Estimated by a model fitted to DFT

Q: What does ML-estimated r²SCAN+rVV10 give for an I4/mmm Pt$_2$Si(101)/Pm-3n Mo$_3$Ge(100) stack?
A: The ideal work of separation (W$_{sep}$) is 3.69 J/m^2.

Q: What does ML-estimated r²SCAN+rVV10 give for P4/mbm YB4(001) on Pm-3m LuMg(100)?
A: The ideal work of separation (W$_{sep}$) is 5.52 J/m^2.

Q: What does ML-estimated r²SCAN+rVV10 give for the thortveitite-type Sc$_2$Si$_2$O$_7$(110)/Ga(010) interface (remark: this method failed a lab check: a work of adhesion's change between two substrates)?
A: The separation work is 0.55 J/m^2.

Q: What does ML-estimated r²SCAN+rVV10 give for a Pm-3m NbO(100)/Ccce AuSn$_4$(010) stack?
A: The ideal work of separation (W$_{sep}$) is 2.06 J/m^2.

Q: What does ML-estimated r²SCAN+rVV10 give for a P4/mbm V$_3$B$_2$(100)/Pm-3m MgAu(100) stack?
A: The ideal work of separation (W$_{sep}$) is 3.08 J/m^2.

Task: estimate the ML-estimated r²SCAN+rVV10 result for a Pm-3m MgAu(110)/R-3m PtCoO$_2$(0001) stack.
Answer: ideal work of separation (W$_{sep}$) 4.16 J/m^2

Q: What does ML-estimated r²SCAN+rVV10 give for a R-3m PtCoO$_2$(0001)/P-3m1 Ta$_2$C(01-11) stack?
A: The ideal work of separation (W$_{sep}$) is 5.85 J/m^2.

Task: estimate the ML-estimated r²SCAN+rVV10 result for a P6$_3$/mcm Hf$_5$Si$_3$(10-11)/Pnma Sb$_2$Se$_3$(101) stack (remark: this method failed a lab check: work of separation).
Answer: ideal work of separation (W$_{sep}$) 2.29 J/m^2

Q: What does ML-estimated r²SCAN+rVV10 give for a C2/c SrGa$_4$O$_7$(110)/Fm-3m BaO(100) stack?
A: The ideal work of separation (W$_{sep}$) is 1.4 J/m^2.

Task: estimate the ML-estimated r²SCAN+rVV10 result for a Cmcm CaAg(111)/P-4m2 AlInAs$_2$(100) [zincblende (110)] stack (remark: this method failed a lab check: work of separation).
Answer: ideal work of separation (W$_{sep}$) 1.29 J/m^2

Q: What does ML-estimated r²SCAN+rVV10 give for P21/c Pd7Se2(001) on I41/amd ScVO4(101) (remark: this method failed a lab check: work of separation)?
A: The ideal work of separation (W$_{sep}$) is 0.92 J/m^2.

Q: What does ML-estimated r²SCAN+rVV10 give for Fd-3m LaMg2(100) on Pm-3m TmAu(100)?
A: The ideal work of separation (W$_{sep}$) is 2.38 J/m^2.

Q: What does ML-estimated r²SCAN+rVV10 give for an Im-3m Ta(110)/Pm-3m ScAl$_3$(100) stack?
A: The ideal work of separation (W$_{sep}$) is 3.89 J/m^2.

Q: What does ML-estimated r²SCAN+rVV10 give for an I4$_1$/a BaMoO$_4$(001)/Cmc2$_1$ BaZnF$_4$(010) stack?
A: The ideal work of separation (W$_{sep}$) is 0.57 J/m^2.

Q: What does ML-estimated r²SCAN+rVV10 give for a C2/m Ni$_3$Sn$_4$(001)/Fm-3m Al(111) stack?
A: The ideal work of separation (W$_{sep}$) is 1.92 J/m^2.

Task: estimate the ML-estimated r²SCAN+rVV10 result for an Im-3m Nb(110)/P4$_1$2$_1$2 TeO$_2$(100) stack (remark: this method failed a lab check: work of separation).
Answer: ideal work of separation (W$_{sep}$) 4.43 J/m^2

Q: What does ML-estimated r²SCAN+rVV10 give for a P4/mmm MnIr(112)/P-62m NaO(10-10) stack (remark: this method failed a lab check: work of separation)?
A: The ideal work of separation (W$_{sep}$) is 2.78 J/m^2.

Task: estimate the ML-estimated r²SCAN+rVV10 result for an Im-3m Nb(110)/Fm-3m CsF(100) stack (remark: this method failed a lab check: work of separation).
Answer: ideal work of separation (W$_{sep}$) 0.52 J/m^2

Q: What does ML-estimated r²SCAN+rVV10 give for a Pnma BiCuS$_2$(001)/C2/c LaNbO$_4$(110) stack?
A: The ideal work of separation (W$_{sep}$) is 0.7 J/m^2.

Task: estimate the ML-estimated r²SCAN+rVV10 result for P-3m1 CaCd2As2(0001) on R-3m TlBiS2(10-11).
Answer: ideal work of separation (W$_{sep}$) 0.49 J/m^2

Task: estimate the ML-estimated r²SCAN+rVV10 result for a P4/mmm MnPt(110)/Cmcm LaRh(001) stack.
Answer: ideal work of separation (W$_{sep}$) 2.83 J/m^2

Q: What does ML-estimated r²SCAN+rVV10 give for an I4/mmm Y$_2$BiO$_2$(101)/Cmc2$_1$ Ge$_2$ON$_2$(110) stack (remark: this method failed a lab check: work of separation)?
A: The ideal work of separation (W$_{sep}$) is 2.01 J/m^2.

Q: What does ML-estimated r²SCAN+rVV10 give for C2/c LaNbO4(010) on P2/c GdTaO4(001)?
A: The ideal work of separation (W$_{sep}$) is 2.23 J/m^2.

Q: What does ML-estimated r²SCAN+rVV10 give for a R-3m PdCoO$_2$(0001)/R-3m MoB$_2$(10-14) stack?
A: The ideal work of separation (W$_{sep}$) is 4.51 J/m^2.